These calculated values have been blurred a little, so none is exact

compound & space group & system & functional & remark & result \\
\hline
2H-MoS2 & P63/mmc & C on S's site next to interstitial H & approximate DFT-HSE06 & - & binding energy (C(S) (q = -1) + H(i) (q = 0) -> (C(S)–H(i)) (q = -1), > 0 is attractive) 3.85 eV \\
wurtzite gallium nitride & P63mc & C atom occupying a N lattice site next to an As atom occupying a N lattice site & approximate DFT-HSE06 & - & binding energy (As(N) (q = +1) + C(N) (q = +1) -> (As(N)–C(N)) (q = +2), > 0 is attractive) 1.02 eV \\
zinc-blende indium phosphide & F-43m & Se atom occupying a P lattice site next to a Se atom occupying a P lattice site & approximate DFT-HSE06 & - & binding energy (Se(P) (q = +1) + Se(P) (q = +1) -> (Se(P)–Se(P)) (q = +2), > 0 is attractive) -0.01 eV \\
silicon-I & - & substitutional Sn atom next to a substitutional C atom & approximate DFT-HSE06 & - & binding energy (EF = Ev + Eg/2, > 0 is attractive) 0.27 eV \\
B4 zinc oxide & - & vacancy on the O sublattice next to a Cu atom occupying a Zn lattice site & approximate DFT-HSE06 & - & binding energy (Cu(Zn) (q = 0) + V(O) (q = +2) -> (Cu(Zn)–V(O)) (q = +2), > 0 is attractive) 0.51 eV \\
HfZrO4 & Pc & N on O's site next to Y on Zr's site, an ordered alloy & approximate DFT-HSE06 & the host may rearrange around N_O–Y_Zr(+4); N_O–Y_Zr(+4) may not be converged; the host may rearrange around N_O(+5); N_O(+5) may not be converged & binding energy (N(O) (q = +5) + Y(Zr) (q = -1) -> (N(O)–Y(Zr)) (q = +4), > 0 is attractive) 0.98 eV \\
monoclinic hafnium oxide & P21/c & Li interstitial defect next to a C atom occupying an O lattice site & approximate DFT-HSE06 & some electrons of Li_i(-1) may be the host's own & binding energy (n-type limit, EF = Ec, > 0 is attractive) 0.34 eV \\
alpha-alumina & - & vacancy on the O sublattice next to a La atom occupying an Al lattice site & approximate DFT-HSE06 & - & binding energy (La(Al) (q = 0) + V(O) (q = -2) -> (La(Al)–V(O)) (q = -2), > 0 is attractive) 2.12 eV \\
monoclinic ZrO2 & P21/c & Al on Zr's site next to Ta on Zr's site & approximate DFT-HSE06 & - & binding energy (EF = Ev + Eg/2, > 0 is attractive) 0.37 eV \\
β-gallium oxide & C2/m & Si atom occupying a Ga lattice site next to a Hf atom occupying a Ga lattice site & approximate DFT-HSE06 & - & binding energy (EF = Ev + Eg/2, > 0 is attractive) -0.47 eV \\
α-quartz silica & P3221 & Li interstitial defect next to a C atom occupying an O lattice site & approximate DFT-HSE06 & the host may rearrange around C_O–Li_i(+3); C_O–Li_i(+3) may not be converged & binding energy (p-type limit, EF = Ev, > 0 is attractive) -1.69 eV \\
C & Fd-3m & interstitial H next to interstitial H & approximate DFT-HSE06 & - & binding energy (neutral defects, > 0 is attractive) 2.36 eV \\
zinc-blende gallium phosphide & - & S atom occupying a P lattice site next to an O atom occupying a P lattice site & approximate DFT-HSE06 & - & binding energy (O(P) (q = +1) + S(P) (q = +1) -> (O(P)–S(P)) (q = +2), > 0 is attractive) -0.51 eV \\
4H-silicon carbide & - & Si antisite on the C site next to a P atom occupying a C lattice site & approximate DFT-HSE06 & - & binding energy (P(C) (q = +1) + Si(C) (q = 0) -> (P(C)–Si(C)) (q = +1), > 0 is attractive) 0 eV \\
diamond-cubic germanium & Fd-3m & substitutional Sn atom next to a substitutional Sb atom & approximate DFT-HSE06 & - & binding energy (Sb(Ge) (q = +1) + Sn(Ge) (q = 0) -> (Sb(Ge)–Sn(Ge)) (q = +1), > 0 is attractive) -0.16 eV \\
bixbyite In2O3 & Ia-3 & Al on In's site next to Hf on In's site & approximate DFT-HSE06 & - & binding energy (n-type limit, EF = Ec, > 0 is attractive) 0.22 eV \\